Surrogate-model predictions

Q: What does ML-predicted DFT (r2SCAN) give for diffusion of Zn-site Cu via Zn vacancies in zinc telluride (ZnTe) in F-43m (zinc-blende, 1- charge state)?
A: The migration barrier is 1.28 eV.

Task: estimate the ML-hybrid DFT (HSE06) result for a Se–Na defect pair ($\mathrm{Se_{Si}}$–$\mathrm{Na_{i}}$) in diamond cubic silicon in Fd-3m (remark: shallow levels aren't counted).
Answer: (+/0) donor level above the valence band 1.06 eV

Q: What does ML-DFT (r2SCAN) give for Co migration by the interstitial mechanism in TiO2 in P42/mnm (rutile, charge +2)?
A: The migration barrier is 1.16 eV.

Q: What does surrogate DFT (r2SCAN) give for Br migration by the vacancy mechanism in CaF2 in Fm-3m (fluorite-type, on F's site, paired with a vacancy of F, charge +3)?
A: The migration barrier is 2.23 eV.

Task: estimate the estimated DFT (r2SCAN) result for migration of the Ru interstitial in germanium (Ge) in Fd-3m (diamond-cubic, neutral charge state).
Answer: migration barrier 0.65 eV

Q: What does surrogate hybrid DFT (HSE06) give for B on Zr's site next to Sc on Zr's site in monoclinic ZrO2 in P21/c (remark: shallow levels aren't counted)?
A: The (0/2-) transition level above the valence band is 1.34 eV.

Task: estimate the ML-predicted hybrid DFT (HSE06) result for an In–vacancy defect pair ($\mathrm{In_{Ga}}$–$\mathrm{Va_{Ga}}$) in α-gallium nitride.
Answer: binding energy of the complex for ($\mathrm{In_{Ga}}$-$\mathrm{Va_{Ga}}$)$^{+}$ formed from $\mathrm{In_{Ga}}^{0}$ + $\mathrm{Va_{Ga}}^{+}$ (isolated defects minus complex) 0.08 eV

Q: What does estimated hybrid DFT (HSE06) give for a Ca–N defect pair ($\mathrm{Ca_{Si}}$–$\mathrm{N_{O}}$) in α-quartz silica in P3$_2$21?
A: The binding energy of the complex for ($\mathrm{Ca_{Si}}$-$\mathrm{N_{O}}$)$^{2-}$ formed from $\mathrm{Ca_{Si}}^{2-}$ + $\mathrm{N_{O}}^{0}$ (isolated defects minus complex) is 0 eV.